At the ML-HSE06 level, Ti₂Tl₃Br₉ (Cmce) shows an electronic permittivity of 4.38. According to ML-r2SCAN, Zn6S7 (P21/m) has an electronic permittivity by r2SCAN of 5.72. At the ML-HSE06 level, TiPt3O8 (R-3m) shows an electronic permittivity of 5.95. At the ML-HSE06 level, Rb₂Y₂Mg₂TeW₂O₁₄ (C2/m) shows an electronic permittivity of 3.51. According to ML-HSE06, SnCoF₆ (R3̄) has an electronic permittivity of 2.22. According to ML-HSE06, Ca3BN3 (P63/mmc) has an electronic permittivity of 4.06. At the ML-r2SCAN level, C₃H₇CoNO₇ (P2₁2₁2₁) shows an electronic permittivity of 2.64. According to ML-r²SCAN and r²SCAN+rVV10, SnNa₄Te₄ (P2₁2₁2₁) has an electronic permittivity of 5.66. At the ML-r²SCAN and HSE06 level, Ag₂SrSe₂ (I4/mmm) shows an electronic permittivity of 7.15. According to ML-HSE06, YBa₂O₃F (P4/nmm) has an electronic permittivity of 3.32. At the ML-r2SCAN level, Ca6ZrO8 (Fm-3m) shows an electronic permittivity by r2SCAN of 3.41. According to ML-HSE06, KRb₂BHPdF₉ (P2₁/m) has an electronic permittivity of 2.05. According to ML-r²SCANh, ordered Mg₀.₇₅Zn₀.₂₅TiO₃ (P4₂2₁2) has an electronic permittivity of 4.31. At the ML-r2SCAN level, TiHfAg₂O₅ (I4/mmm) shows an electronic permittivity by r2SCAN of 5.18. At the ML-HSE06 level, magnesium orthotellurate (Mg₃TeO₆) (C2) shows an electronic permittivity of 3.05. At the ML-r²SCAN and r²SCAN+rVV10 level, NiCdSe₂ (P3m1) shows an electronic permittivity of 10.1. According to ML-HSE06+D3, LaTeI (R3m) has an electronic permittivity of 5.63. According to ML-HSE06, K3VMo2F18 (P-1) has an electronic permittivity of 2.16. According to ML-HSE06, TaNd₃O₇ (C222₁) has an electronic permittivity of 4.06. At the ML-HSE06 level, Y₂SeS₂ (I4₁md) shows an electronic permittivity of 5.53. At the ML-r2SCAN level, NbPtScO₆ (P4₂nm) shows an electronic permittivity of 6.55. According to ML-HSE06, Sr3MoO6 (P21/c) has an electronic permittivity of 4.00. According to ML-r²SCAN and r²SCAN+rVV10, YSiSe₃ (R3̄) has an electronic permittivity of 6.22. At the ML-HSE06 level, Li3BP2O8 (C2/c) shows an electronic permittivity of 2.41. At the ML-HSE06, on the structure from r²SCAN level, Al₂NdTbO₆ (P6₃cm) shows an electronic permittivity in HSE06 of 3.62. According to ML-r2SCAN, CsZn(CO3)F (P-6c2) has an electronic permittivity of 2.59. At the ML-r²SCAN+rVV10 and HSE06 level, TlPdSO₅H (P2₁/m) shows an electronic permittivity of 3.37. At the ML-HSE06 level, Nd2GeO5 (P21/c) shows an electronic permittivity of 3.59. At the ML-r2SCAN level, AgCdVNa₂S₆ (P2) shows an electronic permittivity by r2SCAN of 7.14. At the ML-r²SCANh level, Zn₂BeP₆ (Pna2₁) shows an electronic permittivity of 8.6. According to ML-r2SCAN, ordered Mg₀.₇₅Zn₀.₂₅Te (P4̄3m) has an electronic permittivity of 5.56. At the ML-r²SCAN+rVV10 and PBEsol+U level, calcium iodide (CaI₂) (Pnma) shows an electronic permittivity of 3.87.